{"compound": "La5Mo2C7", "space_group": "Cmmm", "method": "ML-r²SCAN", "plasma frequency [eV]": 2.2}
{"compound": "MnCu3Al4", "space_group": "P4/mmm, no. 123", "method": "ML-r²SCAN", "predicted band gap [eV]": 0.0}
{"compound": "Bi4Zr3O12", "space_group": "Pc", "system": "(010) surface, from the bulk band edges", "method": "ML-HSE06", "ionization energy [eV]": 6.7}
{"compound": "a-As10Mg15Te75", "method": "ML-r2SCAN+D3", "remark": "a learned potential made the glass", "formation energy [eV/atom]": -0.1}
{"compound": "As2P4O9", "space_group": "P-1, no. 2", "system": "(010)-oriented surface", "method": "ML-r2SCAN+rVV10", "ionization energy [eV]": 7.2}
{"compound": "MgScFe3Pd3", "space_group": "I-43d", "method": "ML-r²SCAN", "predicted band gap [eV]": 0.0}
{"compound": "Rh3Si on amorphous ZrO2", "method": "ML-r²SCAN", "remark": "a learned potential made the glass; this method failed a lab check", "effective work function [eV]": 4.6}
{"compound": "BaZn2(AsO4)2", "space_group": "R-3, no. 148", "method": "ML-r²SCAN", "bulk modulus [GPa]": 77}
{"compound": "strontium lutetium oxide (SrLu2O4)", "space_group": "Pnma, no. 62", "system": "(001)-oriented surface, from the bulk band edges", "method": "ML-r²SCAN", "ionization energy [eV]": 5.5}
{"compound": "RaRuO4", "space_group": "Pnma, no. 62", "system": "V_O (q = 0) defect, oxygen chemical potential at its upper limit", "method": "ML-r²SCAN", "formation energy [eV]": 1.8}
{"compound": "KAl3Ru4O12", "space_group": "P-1, no. 2", "method": "ML-r²SCAN", "formation energy [eV per atom]": -1.9}
{"compound": "tetragonal ZrSiSe(001) on trigonal CaZn2As2(10-11)", "method": "ML-r2SCAN+rVV10 with HSE06 band edges", "remark": "this method failed a lab check", "electron barrier [eV]": 1.5}